1. Cu2HfIn [Fm-3m], neutral vacancy on the Hf sublattice, Hf-rich: ML-r²SCAN defect formation enthalpy ΔH_f 1.17 eV
2. MoIr on amorphous HfO2: ML-r²SCAN (remark: a learned potential made the glass) W_sep (unrelaxed) 2.80 J/m^2